Machine-learning estimates, not calculations

With estimated r2SCAN, we obtain for the Lu_Zn–V_Zn complex with charge -1 in zinc-blende ZnTe a migration enthalpy of 1.54 eV.
Calculations on P at a site normally held by Si adjacent to Zn substituting for Si in α-quartz SiO2 with ML-predicted HSE06 yield a complex binding energy for total charge -3 of -0.52 eV.
Calculations on B on Ga's site next to F on As's site in zinc-blende GaAs (F-43m) with estimated HSE06 (remark: shallow levels aren't counted) yield a transition level above valence band (0/-2) of 1.31 eV.
Calculations on Se occupying one C site in the first coordination shell of Ga at a site normally held by Si in 4H-SiC with ML-HSE06 (remark: shallow levels aren't counted) yield a +1/0 level below the conduction band minimum of 0.2 eV.
Calculations on a complex of B substituting for Hf and F on the O site in polar orthorhombic HfO2 with ML-HSE06 (remark: shallow levels aren't counted) yield a ε(+1/0) referenced to the valence band edge of 0.91 eV.
With ML-HSE06, we obtain for F on the S site next to an In_Mo substitution in bulk 2H-MoS2 a reaction energy gain for F_S(0) + In_Mo(-2) → F_S–In_Mo(-2) of 0.92 eV.
Calculations on one F atom in place of a host O atom adjacent to one Na atom in an interstitial position in monoclinic ZrO2 with estimated HSE06 (remark: shallow levels aren't counted) yield a thermodynamic +2/0 level above the valence band of 4.81 eV.
Calculations on a nearest-neighbor pair of an Y atom occupying a Sn site and substitutional Li on the Sn sublattice in rutile SnO2 (P42/mnm) with surrogate HSE06 yield a stabilization energy of the pair in Li_Sn(0) + Y_Sn(-1) → Li_Sn–Y_Sn(-1) of 1.35 eV.
With estimated HSE06, we obtain for Te(N) diffusing via V(N) in charge state +2 in wurtzite GaN a migration barrier of 4.46 eV.
With ML-predicted HSE06, we obtain for the Fe_Zn-Li_i complex in wurtzite ZnO a charge-neutral pair binding energy of 0.09 eV.
With ML-predicted HSE06, we obtain for a single Si vacancy with an interstitial Na atom as its nearest neighbour in diamond cubic Si (Fd-3m) (remark: shallow levels aren't counted) a position of the 0/-1 level above the VBM of 0.69 eV.
With ML-estimated HSE06, we obtain for a complex of a Be atom occupying a Zr site and substitutional Sr on the Zr sublattice in HfZrO4 (Pc) (an ordered alloy) (remark: shallow levels aren't counted) a -2/-4 level, VBM-referenced of 2.12 eV.
With estimated HSE06, we obtain for Be on Al's site next to N on O's site in alpha-Al2O3 (remark: shallow levels aren't counted) a position of the 0/-1 level above the VBM of 2.22 eV.
Calculations on substitutional Zr on the Ga site with substitutional C on the As site as its nearest neighbour in CuAu-type InGaAs2 (an ordered alloy) with surrogate HSE06 yield a stabilization energy of the pair in C_As(-1) + Zr_Ga(+1) → C_As–Zr_Ga(0) of 0.52 eV.
With ML-HSE06, we obtain for a Ge vacancy beside a Cl atom occupying an O site in rutile GeO2 (P42/mnm) a reaction energy gain for Cl_O(+1) + v_Ge(-1) → Cl_O–v_Ge(0) of 2.77 eV.
Calculations on a hydrogen atom at an interstitial site beside tin substituting for yttrium in bixbyite Y2O3 with estimated HSE06 (remark: shallow levels aren't counted) yield a ε(0/-2) referenced to the valence band edge of 4.38 eV.
With ML-estimated HSE06, we obtain for As on Ge's site next to Au on Si's site in SiGe, ordered as zinc blende (the real alloy is random) an energy gain upon As_Ge(+1) + Au_Si(-2) → As_Ge–Au_Si(-1) of 1.07 eV.
Calculations on an extra, interstitial H atom beside W replacing a Ga atom in monoclinic Ga2O3 with estimated HSE06 yield a binding energy of the neutral pair of 0.11 eV.
With ML-HSE06, we obtain for Al substituting for Zn paired with Be substituting for In in crystalline InGaZnO4, with Ga and Zn ordered in rows a charge-neutral pair binding energy of 2.6 eV.
With ML-predicted HSE06, we obtain for a nearest-neighbor pair of a Si_In substitution and Nb substituting for In in bixbyite In2O3 a binding energy in the neutral charge state of -0.08 eV.
With estimated HSE06, we obtain for Re replacing a W atom beside Nb replacing a W atom in tungstenite (WS2) (P63/mmc) a binding energy with the Fermi level at mid-gap of 0.43 eV.
Calculations on Cu on B's site next to Fe on B's site in zinc-blende BN with ML-estimated HSE06 yield a binding energy (positive if they attract) (between neutral defects) of 1.2 eV.
With surrogate HSE06, we obtain for Y on Be's site next to interstitial H in bromellite (BeO) a binding energy (positive if they attract) (between neutral defects) of 5.4 eV.
Calculations on Pt(i)^+1 in diamond with ML-predicted r2SCAN yield a migration energy of 3.68 eV.